* La–B–Nb–Si–O glass (13.5 at.% La, 9.3 at.% B, 8.9 at.% Nb, 3.9 at.% Si and 64.3 at.% O): ML-r2SCAN+rVV10 (remark: a learned potential made the glass) E_form -3.20 eV atom⁻¹
* HgFeMoO₄ in I4̄m2, neutral oxygen vacancy (V_O), O-rich: ML-r2SCAN+U defect formation energy 4.05 eV
* ordered Cu₃Ga₀.₂₅Al₀.₇₅ in P4/mmm, (110) face: ML-r²SCAN surface energy γ 1.66 J/m^2
* osmium(0001) bonded to anti-rutile-structured dititanium nitride (111): ML-r2SCAN+rVV10 (remark: this method failed a lab check) ideal work of separation (W_sep) 4.27 J/m^2
* strontium carbonate (101)/copper(I) chloride (100): ML-r2SCAN+rVV10 with HSE06 band edges valence band offset (SrCO₃ relative to CuCl) -2.23 eV
* 2L-SeAs: ML-r2SCAN+rVV10 (remark: this method failed a lab check) interfacial work of separation 0.299 J/m^2
* GdFeNi₄ in Cmmm: ML-r²SCAN bulk modulus 153 GPa
* Fm-3m NaF(100) on Cm AlGa3N4(010) [wurtzite (11-20)]: ML-r2SCAN+rVV10 (remark: this method failed a lab check) separation work 0.86 J/m^2
* junction between InAs₀.₉₃₇₅Sb₀.₀₆₂₅ and Al₀.₃₁₂₅Ga₀.₆₈₇₅As₀.₈₇₅P₀.₁₂₅, (110) orientation, at the in-plane lattice constant of GaSb: ML-HSE06+SOC (remark: this method failed a lab check) valence band offset (InAs₀.₉₃₇₅Sb₀.₀₆₂₅ relative to Al₀.₃₁₂₅Ga₀.₆₈₇₅As₀.₈₇₅P₀.₁₂₅) -0.04 eV
* amorphous As10Sb11Ge11Se68: ML-r2SCAN+rVV10 (remark: a learned potential made the glass) material density 4.51 g/cc
* RhRu(BiO₃)₂ in Cc: ML-r2SCAN+U (remark: without LO-TO splitting) highest optical phonon frequency at Γ 649 cm-1
* MnVSe₃F in C2/m, neutral vanadium vacancy (Vac_V), V-rich: ML-r2SCAN+rVV10 defect formation energy 4.30 eV
* amorphous Si79B13Ca8 oxide: ML-r2SCAN+rVV10 (remark: a learned potential made the glass) modulus of elasticity in tension 59 GPa
* Li₂Mn₃F₈ in Cmmm: ML-r2SCAN+U bulk modulus 73 GPa
* barium monosilicide/H-terminated diamond(001) Schottky junction: ML-r2SCAN with HSE06 band edges (remark: this method failed a lab check) φ_Bn 2.94 eV
* Ti–Pb–O glass (22.5 at.% Ti, 16.3 at.% Pb and 61.2 at.% O): ML-r²SCAN (remark: a learned potential made the glass) static dielectric constant ε_0 27.5